Estimates, from a fitted model

For each compound: ML-estimated thermal expansion coefficient [10⁻⁶/K]; ML-estimated thermal conductivity [W/(cm K)]; ML-estimated mean atomic volume [Å³ per atom]
Ag3RhF6, 21.0 0.0084 13.82
W$_2$Tc$_2$LuNaO$_{15}$, 11.3 0.0183 14.89
CrLaSeO$_6$, 7.3 0.0388 12.68
Mn2.49Sn1.51, 17.3 0.063 17.63
iron antimonide (Fe$_3$Sb), 14.3 0.116 14.13
cesium potassium magnesium hydride (Cs$_{0.2}$K$_{0.8}$MgH$_{1.9}$) (No. 65), 28.5 0.075 18.78
MgLaPO, 11.6 0.0405 19.16
bismuth gold nitride (Bi$_{0.92}$Au$_{0.08}$N), 11.7 0.0299 18.30